# Properties predicted by machine learning for real and hypothetical materials

1. R-3m RbTmO2(10-11) on F-43m InAs(110): ML-r2SCAN+rVV10 with HSE06 band edges (remark: 4f levels left out) valence band step from InAs to RbTmO₂ -1.92 eV
2. CuPd(110) on ZnAl₂O₄(001): ML-r2SCAN+rVV10 with HSE06 band edges ΦBn 2.87 eV
3. Al₃Sc(111) on rutile-type SiO₂(110): ML-r2SCAN+rVV10 (remark: this method failed a lab check) interfacial work of separation 1.08 J/m^2
4. DyFeSc₂O₆ (Ibca, #73): ML-r2SCAN+U formation energy from the elements -3.37 eV atom⁻¹
5. FeSb₄Te₇ (P-3m1, #164), T = 300 K: ML-r2SCAN+rVV10 κ_lat without phonon-isotope scattering 1.41 W m⁻¹ K⁻¹
6. N₃S₄Cl (Cmcm, #63), carriers: both: ML-HSE06 with spin-orbit coupling where it matters, averaged at 300 K average hole effective mass (HSE06) 1.32 m0
7. Pt(111) on LiYF4(112) (scheelite structure): ML-r2SCAN+rVV10 with HSE06 band edges ΦBn 5.24 eV
8. BaNa₂SrBiSb (P2/m, #10): ML-DFT (r2SCAN) formation energy from the elements -0.96 eV atom⁻¹
9. amorphous Sn84Sr12Zr4 oxide: ML-DFT (r2SCAN) (remark: a learned potential made the glass) static relative permittivity 14.5
10. amorphous Ta₁₆Ga₆Se₇₈: ML-r2SCAN with HSE06's shift (remark: a learned potential made the glass; this method failed a lab check) estimated Tauc band gap 1.53 eV
11. KGaO₂ (R-3m, #166), diffusion of interstitial K, ion charge: 1, path: the easiest: ML-HSE06 on a learned potential's paths migration energy barrier 0.16 eV
12. Li₃Al₄AsS₆ (R3, #146): ML-DFT (r2SCAN) effective mass of electrons 0.50 m0
13. Na₅InF₈ (C2/m, #12): ML-DFT (r2SCAN) effective mass (holes) 15.5 m0
14. CaLa(O2)2F (Cmcm), (001) surface: ML-r2SCAN+rVV10 specific surface energy 0.64 J/m^2
15. Fm-3m Ag(111) on P6422 TaSi2(0001), fit 2: ML-r2SCAN+rVV10 (remark: this method failed a lab check) interfacial work of separation 2.36 J/m^2
16. SrCaCdAs₂ (Cmc2₁, #36), Y_{Sr} center, defect formation energy minimized over growth conditions: ML-r2SCAN with HSE06 band edges (remark: further charges may be stable) E_form (EF at midgap) 0.63 eV